{"compound": "MgHf4Nb6Sn4C8", "space_group": "R-3m", "system": "(0001) surface", "method": "ML-r²SCAN", "electron work function [eV]": 4.96}
{"compound": "Ti3Au", "space_group": "Pm-3n", "system": "(321) surface", "method": "ML-r²SCAN+rVV10", "electron work function [eV]": 3.73}
{"compound": "InIrNbRh7W3(110) slab", "space_group": "I-4m2, no. 119", "method": "ML-r²SCAN", "electron work function [eV]": 4.53}
{"compound": "GeTc2Ti(111) slab", "space_group": "Fm-3m, no. 225", "method": "ML-r²SCAN", "electron work function [eV]": 4.22}
{"compound": "AuLaSSn(0001) slab", "space_group": "R-3m, no. 166", "method": "ML-r²SCAN", "electron work function [eV]": 4.64}
{"compound": "Ag6Zr2C", "space_group": "R-3m", "system": "(0001) surface", "method": "ML-r²SCAN", "electron work function [eV]": 4.05}
{"compound": "Bi2Dy3Se(10-12) slab", "space_group": "P-3m1, no. 164", "method": "ML-r²SCAN", "electron work function [eV]": 3.31}
{"compound": "BaSn2Zn(041) slab", "space_group": "Cmcm, no. 63", "method": "ML-r²SCAN", "electron work function [eV]": 3.32}